Estimates, from a fitted model

Columns: ML-estimated Debye temperature [K]; ML-estimated atomic volume [Å³ per atom]; ML-estimated Young's modulus [GPa]
Sm₀.₉₆Ho₀.₀₄Pd₂P₂ | 296 16.56 148
TiTeSe4 | 191 24.9 44.2
Na₀.₈₅Cu₀.₁₅ | 176 33.4 8.7
CuInS | 251 19.44 71
AgFeSe₂O₈ (C2/m, monoclinic) | 306 13.50 68
CdNbCe₆P₁₆ | 336 20.7 118
Cd₄LiP₃ | 267 21.3 74
TiMn₂S₆ (C2/m, monoclinic) | 327 18.57 72
Rh₂Lu₅ | 167 23.9 57
IrHfSb (F4̄3m, cubic) | 274 20.3 196
P-62c Rb0.4K3.6Au6S5 | 124 26.4 21.2
Zr₁.₉Pt₂Sn₁.₁ | 264 18.88 170
Fe₂Ni₃Ge₃O₁₂ | 575 10.34 203
Mn₂.₆₆Rh₅Pt₁.₅As₀.₅ | 342 13.94 240
I4mm LaSi3Au | 360 19.10 136
Cr₂C (Pbcn, orthorhombic) | 664 9.68 325
GdPPd | 278 18.80 132
Bi₂Hg₃S₃F₆ | 182 18.49 47.6
ErNa₃As₂ | 283 23.1 63
LaBi12Os4 | 168 26.5 84
Rh₂Cu₃FeAl₂ | 368 12.87 183
CaFe₁.₈Mo₀.₂As₂ (Fmmm, orthorhombic) | 265 17.41 80
HLu | 290 14.77 113
Au₀.₄₉Pt₀.₅₁Te₂ | 188 25.8 69
InSb2 | 181 29.0 53
FeSbSe (P2₁3, cubic) | 401 18.11 201
SnBa₂ | 144 43.5 27.8
P21/m FeNi2Te2 | 204 18.11 62
BRuSb | 408 14.75 233
Pd₂AlLu₂ | 219 19.71 106
NiReTm₂O₆ | 394 11.31 195
Lu₀.₅₇Sc₀.₄₃MnSi | 378 16.90 169